Surrogate-model predictions

surrogate r2SCAN+rVV10 gives the monoclinic MoO2(10-1)/La4Ti3O12(0001) interface (remark: this method failed a lab check: work of separation) a work of separation per unit area of 1.06 J/m^2.

surrogate r2SCAN+rVV10 gives Pa-3 RuTe2(110) on I4/mmm Th2N2Te(103) a work of separation per unit area of 0.8 J/m^2.

surrogate r2SCAN+rVV10 gives the LuIr2(111)/Sr3P2O8(0001) interface (remark: this method failed a lab check: work of separation) a work of separation per unit area of 1.95 J/m^2.

surrogate r2SCAN+rVV10 predicts that the LaB6(111)/Sr3SnO(110) interface has a work of separation per unit area of 0.99 J/m^2.

surrogate r2SCAN+rVV10 predicts that the Bi2O3(010)/LuPO4(100) interface has a work of separation per unit area of 0.49 J/m^2.

surrogate r2SCAN+rVV10 gives R-3m CdCN2(01-12) on Cmcm YBO3(100) a work of separation per unit area of 1.21 J/m^2.

surrogate r2SCAN+rVV10 gives Ca(001) on GeO2(0001) (quartz structure) (remark: this method failed a lab check: a work of adhesion's change between two substrates) an interface separation energy of 2.41 J/m^2.

surrogate r2SCAN+rVV10 gives the V3B2(100)/SiC(110) [F-43m] interface (remark: this method failed a lab check: work of separation) a work of separation per unit area of 4.07 J/m^2.

surrogate r2SCAN+rVV10 gives the Ta(111)/hexagonal La(0001) interface a work of separation per unit area of 3.06 J/m^2.

surrogate r2SCAN+rVV10 predicts that the Ru(10-11)/Tm2O2S(0001) interface (remark: this method failed a lab check: work of separation) has a work of separation per unit area of 2.01 J/m^2.

surrogate r2SCAN+rVV10 gives the body-centered cubic W(110)/Ag2F(10-10) interface a work of separation per unit area of 2.57 J/m^2.

surrogate r2SCAN+rVV10 predicts that the LaGa2(0001)/NiSb(10-11) interface has a work of separation per unit area of 2.66 J/m^2.

surrogate r2SCAN+rVV10 predicts that the LaS(100)/Si(110) interface (remark: this method failed a lab check: work of separation) has a work of separation per unit area of 1.8 J/m^2.

surrogate r2SCAN+rVV10 predicts that P63/mmc Pm(0001) on P42/mnm RuO2(110) has a work of separation per unit area of 4.78 J/m^2.

surrogate r2SCAN+rVV10 gives the Ti3Al(10-10)/SnO2(101) interface (remark: this method failed a lab check: work of separation) a work of separation per unit area of 5.61 J/m^2.

surrogate r2SCAN+rVV10 predicts that the YB6(110)/Sc2Te3(001) interface (remark: this method failed a lab check: work of separation) has a work of separation per unit area of 1.48 J/m^2.

surrogate r2SCAN+rVV10 gives the YPt2(100)/Cr3C2(001) interface a work of separation per unit area of 3.48 J/m^2.

surrogate r2SCAN+rVV10 gives the SrNiF6(11-20)/Mg2Si(111) interface a work of separation per unit area of 4 J/m^2.

surrogate r2SCAN+rVV10 gives the Fe(100)/hexagonal CdS(10-10) interface (remark: this method failed a lab check: work of separation) a work of separation per unit area of 1.35 J/m^2.

surrogate r2SCAN+rVV10 predicts that Pd(001) on a Ni2Si(210) substrate (remark: this method has passed no lab check, and failed one on pairs that react) has an interface separation energy of 4.15 J/m^2.

surrogate r2SCAN+rVV10 predicts that the AlN(11-20)/BaBr2(001) interface has a work of separation per unit area of 0.55 J/m^2.

surrogate r2SCAN+rVV10 predicts that the Al(100)/Mo3Si(100) interface has a work of separation per unit area of 4.03 J/m^2.

surrogate r2SCAN+rVV10 predicts that R-3m RbLaS2(10-14) on P42/mnm MnF2(101) has a work of separation per unit area of 0.63 J/m^2.

surrogate r2SCAN+rVV10 predicts that the Ag(111)/Nb4O5(101) interface has a work of separation per unit area of 1.42 J/m^2.

surrogate r2SCAN+rVV10 gives the Ru(10-11)/TaSi2(0001) interface a work of separation per unit area of 5.7 J/m^2.

surrogate r2SCAN+rVV10 predicts that Co(0001) on ZrSi2(001) (C49 structure) (remark: this method has passed no lab check, and failed one on pairs that react) has an interface separation energy of 3.65 J/m^2.

surrogate r2SCAN+rVV10 gives Pm-3m Ti3AlN(100) on Fm-3m LaSe(100) a work of separation per unit area of 1.99 J/m^2.

surrogate r2SCAN+rVV10 predicts that Mo(110) on a graphite-structured C(0001) substrate (remark: this method failed its lab check) has an interface separation energy of 0.91 J/m^2.

surrogate r2SCAN+rVV10 gives the LuIr2(110)/AgInTe2(110) interface (remark: this method failed a lab check: work of separation) a work of separation per unit area of 2.33 J/m^2.

surrogate r2SCAN+rVV10 gives the Co2B(110)/NbSe3(001) interface a work of separation per unit area of 2.46 J/m^2.

surrogate r2SCAN+rVV10 predicts that the IrGe(011)/WC(11-20) interface has a work of separation per unit area of 3.5 J/m^2.

surrogate r2SCAN+rVV10 gives P4/mmm NbIr(110) on Im-3m Nb(110) a work of separation per unit area of 4.9 J/m^2.